Surrogate-model predictions

- 4H-SiC in P63mc, In on C's site next to Pt on C's site: ML-predicted hybrid DFT (HSE06) (remark: shallow levels aren't counted) (−/2−) double acceptor level above the valence band 2.71 eV
- 2H-AlN, Sc_Al–Fe_i complex: ML-hybrid DFT (HSE06) pairing energy ((Sc_Al–Fe_i)•• formed from Sc_Al× + Fe_i••, positive if bound) 0.27 eV
- HfZrO4 in Pc, La on Zr's site next to Na on Hf's site, an ordered alloy: surrogate hybrid DFT (HSE06) (remark: shallow levels aren't counted) (−/2−) double acceptor level above the valence band 1.29 eV
- m-HfO2, B_Hf–Cu_i complex: ML-hybrid DFT (HSE06) pairing energy ((B_Hf–Cu_i)′′′ formed from B_Hf′′ + Cu_i′, positive if bound) 1.6 eV